Estimates, from a fitted model

For each compound: ML-estimated lattice thermal conductivity [W/mK]; ML-estimated Young's modulus [GPa]; ML-estimated volume per atom [Å³]; ML-estimated Debye θ [K]
Al1 Er3 S6: 2.27 88 22.0 294
Ta0.81CoSb0.9As0.1: 2.93 194 17.40 337
Nb0.85RuSb0.95As0.05: 9.6 186 19.00 328
ZnAgP (Pnma): 1.27 97 17.14 282
Ni0.96Ir0.04Sb2: 4.27 123 20.4 272
Ti2.3Zr2.7Sn3: 5.7 151 20.8 316
Fe1 S8 Ta4: 6.9 135 17.67 301
Bi2 Mn2 Se1: 1.48 39.0 25.0 139
Cu0.92Ag0.08In5S8: 3.70 64 22.3 259
cubic Cu1 Ge1 Lu1 (F-43m): 6.9 149 17.75 336
Re1 Se1 Te1: 10.1 110 22.5 244
Nb0.72SbRhN0.08: 3.48 161 19.15 297
Ga3 Ge1 In3 Sb8 Zn1: 3.88 65 30.3 236
Ca0.98Fe4Bi0.06Sb12.02: 1.57 125 22.4 292
Cd7 Ni12 Y2: 3.84 138 15.28 303
In0.96Al0.04N: 51 150 15.19 394
Fe0.27Co0.73B: 18.6 366 7.99 707
hexagonal BN0.94I0.06 (P63/mmc): 60 177 10.13 702
CuIn0.5Al0.5Te2: 4.28 57 28.2 211
monoclinic Bi2 I1 Se1 (C2/m): 0.71 30.8 34.1 128
K1 Rb1 Se1: 1.47 20.0 38.5 166
SiLaTe3: 1.08 43.2 32.1 176
Cu0.0075Ag0.0025Bi2Se3: 0.90 47.5 28.4 174
NaP2: 1.47 37.9 22.2 324
H1 S2 Y1: 2.85 49.8 20.9 278
As1 Cr1 Se3: 2.10 54 22.0 226
Ba5In4Sb5.92As0.08: 0.86 49.7 35.4 176
ErTiBi: 4.75 86 23.9 198
CaSm2S0.8Te3.2: 1.70 55 31.9 199
AlH4Li0.06Na0.94 (I41/a): 3.04 27.0 11.81 411
cubic Nd0.85Fe3.6Co0.4Sb12 (Im-3): 1.21 134 22.3 295
Eu1 Nd2 O7 Ta1: 1.93 193 13.97 398